Task: estimate the ML-r²SCAN result for the (40$\bar{1}$) face of Hf$_{5}$Au$_{6}$ (Cm).
Answer: γ$_{surf}$ 1.6 J m-2

Task: estimate the ML-r2SCAN+rVV10 with HSE06 band edges result for the Pt(001)/CaF$_{2}$(111) interface.
Answer: n-SBH 4.9 eV